Estimates for ideal, clean interfaces

According to estimated r2SCAN+rVV10, the LaPb3(110)/cubic SrZrO3(110) interface (remark: this method failed a lab check: work of separation) has an ideal work of separation (W_sep) of 1.13 J/m2.

According to estimated r2SCAN+rVV10, the FeNi(100)/Lu2O3(110) interface (remark: this method failed a lab check: work of separation) has an ideal work of separation (W_sep) of 1.99 J/m2.

According to estimated r2SCAN+rVV10, Pnma TiB(001) on I4/mcm Ir3Si(110) has an ideal work of separation (W_sep) of 5.91 J/m2.

At the estimated r2SCAN+rVV10 level, the Mo2GaC(0001)/Na2O(110) interface (remark: this method failed a lab check: work of separation) shows an ideal work of separation (W_sep) of 1.8 J/m2.

According to estimated r2SCAN+rVV10, the ZnSe(111)A/KLaTe2(0001) interface has an ideal work of separation (W_sep) of 0.23 J/m2.

According to estimated r2SCAN+rVV10, the Sm2O2S(0001)/La3TaO7(110) interface has an ideal work of separation (W_sep) of 1.17 J/m2.

According to estimated r2SCAN+rVV10, Ba(110) on Al-ended Nb2AlC(0001) (211 MAX structure) (remark: this method has passed no lab check, and failed one on pairs that react) has a separation work of 1.79 J/m2.

At the estimated r2SCAN+rVV10 level, P-3m1 AgScSe2(10-10) on P4/nmm Bi2OS2(001) shows an ideal work of separation (W_sep) of 0.49 J/m2.

According to estimated r2SCAN+rVV10, the KBiS2(10-14)/Sr2PdO3(001) interface has an ideal work of separation (W_sep) of 0.72 J/m2.

According to estimated r2SCAN+rVV10, the CaSe(100)/KLaTe2(0001) interface has an ideal work of separation (W_sep) of 0.2 J/m2.

According to estimated r2SCAN+rVV10, the SrPd2(110)/Ca3AsN(100) interface (remark: this method failed a lab check: work of separation) has an ideal work of separation (W_sep) of 1.64 J/m2.

According to estimated r2SCAN+rVV10, the Ti2N(110)/cubic TaN(100) interface has an ideal work of separation (W_sep) of 4 J/m2.

According to estimated r2SCAN+rVV10, I4/mcm Co2B(211) on P63/mmc CuS(0001) has an ideal work of separation (W_sep) of 2.47 J/m2.

According to estimated r2SCAN+rVV10, the V3Sb(100)/NbSe3(001) interface has an ideal work of separation (W_sep) of 2.4 J/m2.

At the estimated r2SCAN+rVV10 level, P6/mmm YGa2(11-20) on P213 PtAl(111) shows an ideal work of separation (W_sep) of 3.37 J/m2.

At the estimated r2SCAN+rVV10 level, the Fe2B(101)/Ta2Si(211) interface shows an ideal work of separation (W_sep) of 4.38 J/m2.

According to estimated r2SCAN+rVV10, the MnIr(101)/InSb(100) interface (remark: this method failed a lab check: work of separation) has an ideal work of separation (W_sep) of 2.08 J/m2.

According to estimated r2SCAN+rVV10, the Ag2F(01-11)/Sc2S3(001) interface (remark: this method failed a lab check: work of separation) has an ideal work of separation (W_sep) of 1.22 J/m2.

According to estimated r2SCAN+rVV10, the MoSi2(001)/Ca2Ta2O7(100) interface (remark: this method failed a lab check: work of separation) has an ideal work of separation (W_sep) of 1.16 J/m2.

According to estimated r2SCAN+rVV10, Fe(110) bonded to Ta3N5(011) (remark: this method failed its lab check) has a separation work of 2.45 J/m2.

According to estimated r2SCAN+rVV10, the TiSi(210)/Er2O2Se(0001) interface (remark: this method failed a lab check: work of separation) has an ideal work of separation (W_sep) of 1.19 J/m2.

According to estimated r2SCAN+rVV10, the YPt2(100)/La2Sn2O7(100) interface (remark: this method failed a lab check: work of separation) has an ideal work of separation (W_sep) of 4.6 J/m2.

According to estimated r2SCAN+rVV10, P6/mmm ScB2(0001) on P63/mmc CaIn2P2(0001) (remark: this method failed a lab check: work of separation) has an ideal work of separation (W_sep) of 2.52 J/m2.

According to estimated r2SCAN+rVV10, the Zr3Te(101)/BiTi8O7(010) interface has an ideal work of separation (W_sep) of 1.8 J/m2.